Neural-network predictions for real and hypothetical materials (not simulated directly).

Calculations on monoclinic Ca2BaGeSe4 in No. 10 (T = 300 K) with ML-r²SCAN+rVV10 yield a lattice thermal diffusivity of 0.8 mm²/s.
With ML-r2SCAN, we obtain for cubic Tl5Y3O12 in No. 230 (T = 300 K) a lattice thermal diffusivity of 0.7 mm²/s.
With ML-r2SCAN, we obtain for Be2Te3O8 in C2/c (at 300 K) a lattice thermal diffusivity of 1.6 mm²/s.
With ML-r2SCAN, we obtain for orthorhombic Sn2CaMgO6 in No. 31 (T = 300 K) a lattice thermal diffusivity of 2.2 mm²/s.
With ML-r2SCAN, we obtain for monoclinic Zr2HfBe3O9 in No. 5 (T = 300 K) a lattice thermal diffusivity of 2.6 mm²/s.
Calculations on orthorhombic BiSr3O3Br3 in No. 62 (T = 300 K) with ML-r2SCAN yield a lattice thermal diffusivity of 0.5 mm²/s.
With ML-r2SCAN, we obtain for triclinic Mg3Na2Rb9CsF18 in No. 1 (T = 300 K) a lattice thermal diffusivity of 0.4 mm²/s.
Calculations on orthorhombic MnHgNiO4 in No. 74 (T = 300 K) with ML-r²SCAN+U yield a lattice thermal diffusivity of 2.0 mm²/s.
With ML-r2SCAN, we obtain for trigonal PtNa2TeO6 in No. 163 (T = 300 K) a lattice thermal diffusivity of 3.6 mm²/s.
With ML-r2SCAN, we obtain for monoclinic Mn3Ba3O7 in No. 9 (T = 300 K) a lattice thermal diffusivity of 1.2 mm²/s.
With ML-r2SCAN, we obtain for rhombohedral Ca6P2Se3 in No. 167 (T = 300 K) a lattice thermal diffusivity of 1.5 mm²/s.
With ML-r2SCAN, we obtain for rhombohedral ThPF in No. 166 (T = 300 K) a lattice thermal diffusivity of 4 mm²/s.
With ML-r2SCAN, we obtain for monoclinic Y2NSeF in No. 12 (T = 300 K) a lattice thermal diffusivity of 2.4 mm²/s.
With ML-r²SCAN+rVV10, we obtain for KRb2LuTiGeSe6 in P21/m (at 300 K) a lattice thermal diffusivity of 0.6 mm²/s.
With ML-r2SCAN, we obtain for Au2K2SiS6 in Cc (at 300 K) a lattice thermal diffusivity of 0.32 mm²/s.
With ML-r2SCAN, we obtain for monoclinic AcP3Au in No. 14 (T = 300 K) a lattice thermal diffusivity of 1.3 mm²/s.